Estimates from a network trained on simulations (not first-principles results).

crystal  space group  case  functional  remark  result
Y3Ga5O12  Ia-3d  Tm-on-Ga substitution  an ML model of the study of a defect (r²SCAN, against HSE06's band edges)  further charges may be stable  E_f(defect) at E_F = (E_V + E_C)/2 for the most favorable chemical potentials 0.62 eV
Ga2S3  I4cm  Cl-on-S substitution, at the defect's most favorable μ limit  ML-r²SCAN with HSE06 band edges  further charges may be stable  defect formation energy with E_F halfway between the VBM and CBM 0.82 eV
ThHf2O6  P213  O self-interstitial, at the defect's most favorable μ limit  ML-r²SCAN with HSE06 band edges  further charges may be stable  defect formation energy with E_F halfway between the VBM and CBM 0.71 eV
SiS2  I-43m  N-on-S substitution  an ML model of the study of a defect (r²SCAN+rVV10, against HSE06's band edges)  further charges may be stable  E_f(defect) at E_F = (E_V + E_C)/2 for the most favorable chemical potentials 1.83 eV
AlSe  R-3m  As-on-Se substitution, at the defect's most favorable μ limit  ML-r²SCAN+rVV10 with HSE06 band edges  further charges may be stable  defect formation energy with E_F halfway between the VBM and CBM 0.64 eV
NaPd2S3  P-3m1  Mg on Na's site, in the growth that favours it most  ML-r²SCAN+rVV10 with HSE06 band edges  further charges may be stable  defect formation energy with E_F halfway between the VBM and CBM 0.73 eV
NaGaGeS4  I-4  S on Ga's site, in the growth that favours it most  ML-r²SCAN with HSE06 band edges  further charges may be stable  defect formation energy with E_F halfway between the VBM and CBM 1.93 eV
Y2Si2O7  C2/m  H in an interstitial position  an ML model of the study of a defect (r²SCAN, against HSE06's band edges)  further charges may be stable  E_f(defect) at E_F = (E_V + E_C)/2 for the most favorable chemical potentials 1.21 eV
Ca3SeS2  P-3m1  F on S's site, in the growth that favours it most  ML-r²SCAN with HSE06 band edges  further charges may be stable  defect formation energy with E_F halfway between the VBM and CBM -0.32 eV
La2O2(SO4)  C2/c  N-on-O substitution, at the defect's most favorable μ limit  ML-r²SCAN with HSE06 band edges  further charges may be stable  defect formation energy with E_F halfway between the VBM and CBM 1.93 eV
La4TiO8  C2/m  Ti self-interstitial, at the defect's most favorable μ limit  ML-r²SCAN with HSE06 band edges  further charges may be stable  defect formation energy with E_F halfway between the VBM and CBM -2.32 eV
Zn2SnSiAs4  I-4  H in an interstitial position  an ML model of the study of a defect (r²SCAN+rVV10, against HSE06's band edges)  further charges may be stable  E_f(defect) at E_F = (E_V + E_C)/2 for the most favorable chemical potentials 1.81 eV